Neural-network predictions for real and hypothetical materials

[ML-r2SCAN+rVV10] TiH2(101) (I4/mmm)/Sb(0001) (R-3m) interface (remark: this method failed a lab check): work of separation = 0.7 J/m²
[an ML model of a dielectric-dependent hybrid+SOC] β-Al0.5In0.25Ga1.25O3–β-(AlxGa1−x)2O3 (x = 0.75) heterointerface, (010) orientation, at the in-plane lattice constant of β-Ga2O3 (remark: this method failed a lab check): electron barrier from the first layer into the second = 1.2 eV
[ML-r2SCAN+rVV10] GaAl26P27 (110) (F-43m, no. 216): ionization energy = 6.0 eV
[ML-DFT (r2SCAN)] GdNbO4 (I41/amd): shear modulus = 40 GPa
[ML-HSE06+SOC] In0.4375Al0.1875Ga0.375As–AlAs heterointerface, (001) orientation, at the in-plane lattice constant of In0.125Ga0.875As (remark: this method failed a lab check): electron barrier from the first layer into the second = 0.3 eV
[ML-r2SCAN+rVV10] melt-quenched amorphous Si29.3Ba3.5B2.1O65.2 (remark: a learned potential made the glass): formation energy = -3.0 eV/atom
[ML-DFT (r2SCAN)] SrAlON (Pmc21, no. 26), neutral Vac(O), O-rich: formation energy = 6.6 eV
[ML-r2SCAN+U and HSE06] Na3Ca2PuO6 (P21212, no. 18): electronic permittivity = 3.3